compound  symmetry  method  remark  result
ordered Ge0.5Sn0.5S2  I-4  ML-r2SCAN  without LO-TO splitting  highest phonon wavenumber at q = 0 (without LO–TO splitting) 400 cm-1
Ti2Ni21B6  Fm-3m  ML-r2SCAN  -  predicted band-gap energy 0.00 eV
Al3Sc(111)/Ta2Si(101) stack  -  ML-r2SCAN+rVV10  this method failed a lab check  separation work 3.31 J/m^2
non-crystalline Si0.49Zr0.29B0.22O1.89  -  ML-r2SCAN  a learned potential made the glass  static k value 7.03
CaV2O2F8  C2/m  ML-r2SCAN and r2SCAN+rVV10  -  static relative permittivity 5.26
La6Ge2BiAs3  C2/m  ML-r2SCAN+rVV10  -  plasma frequency 1.33 eV
CaNi2  P63/mmc  ML-r2SCAN  -  compression modulus 98 GPa
Li3BC2  C2/m  ML-r2SCAN  -  shear modulus μ 55 GPa
Zr2Ti3Al5Po6Se9  P212121  ML-r2SCAN  -  κL (avg., isotopically pure, 300 K, r2SCAN-BTE) 2.04 W m-1 K-1
ScPS4  P-1  ML-r2SCAN+rVV10  without LO-TO splitting  highest phonon wavenumber at q = 0 (without LO–TO splitting) 608 cm-1
junction between β-AlIn0.25Ga0.75O3 and β-Al0.5In0.5GaO3 on a (001) β-Al0.5Ga1.5O3 substrate  -  an ML model of a dielectric-dependent hybrid with spin–orbit coupling  this method failed a lab check  band offset VBM(β-AlIn0.25Ga0.75O3) − VBM(β-Al0.5In0.5GaO3) -0.40 eV
Ca3BeZn4S8  P-4  ML-r2SCAN  -  compression modulus 59 GPa